Machine-learning estimates, not calculations

formula & functional & ideal work of separation (W$_{sep}$) [J/m^2] \\
\hline
hexagonal Tm(10$\bar{1}$1)/bcc Nb(110) & ML-predicted r2SCAN+rVV10 & 3.03 \\